Within ML-r²SCAN, GaYTe3(100) surface (space group C2/c) (from the bulk band edges) is found to have an IP of 5.44 eV.
Within ML-HSE, ordered Ga0.5Al0.5F3(100) surface (space group Imma) (from the bulk band edges) is found to have an IP of 12.06 eV.
Within ML-r²SCAN, AgCaI2Br(122) surface (space group P-1) (from the bulk band edges) is found to have an IP of 6.41 eV.
Within ML-HSE, the (100) surface of Th2MgTeO6 (space group Fm-3m) (from the bulk band edges) is found to have an IP of 4.25 eV.
SnCuRb2Te4(10-1) surface (space group P2_1/c) (from the bulk band edges) was studied in ML-r2SCAN+rVV10, where its IP equals 4.07 eV.
The (011) surface of PAsO4 (space group P21/m) (from the bulk band edges) was studied in ML-HSE, where its IP equals 8.82 eV.
AlMgBS4(100) surface (space group Pnma) (from the bulk band edges) was studied in ML-HSE, where its IP equals 7.49 eV.
Within ML-HSE, the (110) surface of Pb2ZrO4 (space group P42/mbc) (from the bulk band edges) is found to have an IP of 5.25 eV.
The (111) surface of SrAc2S4 (space group Fd-3m) (from the bulk band edges) was studied in ML-r²SCAN, where its IP equals 4.27 eV.
Within ML-r2SCAN+rVV10, HfGeS4(010) surface (space group P-1) (from the bulk band edges) is found to have an IP of 6.59 eV.
Within ML-HSE, TiZnO3(01-12) surface (space group R-3) (from the bulk band edges) is found to have an IP of 7.65 eV.
SnRb2GeS4(010) surface (space group Pmn2_1) (from the bulk band edges) was studied in ML-HSE, where its IP equals 4.43 eV.